{"compound": "amorphous Fe67B25Zr8", "method": "ML-r²SCAN", "remark": "a learned potential made the glass; the modulus is about 15% above a fully relaxed glass's", "elastic modulus (E) [GPa]": 173}